Estimates, from a fitted model

ML-estimated hardness [GPa]:
CaEu₂Ti₂O₈ | 9.5
Nb11.75Co1.25 | 4.70
B₂C | 25.9
Zn8Ni5 | 3.32
Cr₄P₂O₃₁ | 1.90
Fe₂Ir | 3.91
BaCo2(P2O7)2 | 8.1
Cr₅Au₃ | 3.02
Sc₂Ir₄Pd₁.₈Co₀.₂B | 8.1
LaAl3Si | 4.29
Ge₀.₉₇Ti₀.₀₃O₂ | 10.9
Ti₀.₉Nb₀.₁O₀.₀₀₂₁ | 3.10
ScGe₆ | 3.60
Tl₁.₁Pt₀.₈₃Pd₀.₁₄Ga₀.₉₇Se₀.₅S₂.₄₆ | 1.51
Cl₀.₉S₀.₁ | 0.58
TaPdZn₅ | 4.56